Compound	Symmetry	Method	Result
NbInZnGa	Pmmm	ML-DFT-r2SCAN	550 nm reflectance 47.0 %
LaRhAuSi2	I-4m2	ML-DFT-r2SCAN	elastic tensor component C44 70.8 GPa
V2CrTe4	Fdd2, no. 43	ML-DFT-r2SCAN	633 nm reflectance 33.4 %
Ir5Zn3	C2/c, no. 15	ML-DFT-r2SCAN	magnitude of the spin polarisation P at the Fermi energy 2.3 %